Machine-learning estimates, not calculations

According to ML-DFT-HSE06, La on C's site next to interstitial H in C (Fd-3m) has a binding energy (positive if they attract) (between neutral defects) of 3.21 eV.
According to ML-estimated DFT-HSE06, the Be–Zn complex (Be_Mo–Zn_Mo) in 2H-MoS₂ has a binding energy (positive if they attract) (Fermi level at the conduction band's bottom) of -1.37 eV.
According to ML-DFT-HSE06, the N–Mn complex (N_Te–Mnᵢ) in CdTe has a binding energy (positive if they attract) (N_Te(-1) + Mn_i(+1) → N_Te–Mn_i(0)) of 0.79 eV.
According to ML-estimated DFT-HSE06, Zr on Si's site next to a vacancy of Si in Si2N2O (Cmc21) has a binding energy (positive if they attract) (Zr_Si(0) + v_Si(-1) → Zr_Si–v_Si(-1)) of 2.09 eV.
According to surrogate DFT-HSE06, the Pd–Be complex (Pd_Si–Beᵢ) in Si (remark: shallow levels aren't counted) has a transition level above valence band (+2/+1) of 0.16 eV.
According to ML-predicted DFT-HSE06, the O–Zn complex (O_N–Zn_Si) in β-Si₃N₄ has a binding energy (positive if they attract) (Fermi level at the valence band's top) of 0.93 eV.
According to ML-estimated DFT-HSE06, the Mg–Re complex (Mg_Hf–Re_Hf) in HfZrO₄ (Pc) (an ordered alloy) (remark: shallow levels aren't counted) has a transition level above valence band (-2/-3) of 4.85 eV.
At the ML-predicted DFT-r2SCAN level, B hopping between interstitial positions in β-Ga₂O₃ (1+ charge state) shows a migration barrier of 1.36 eV.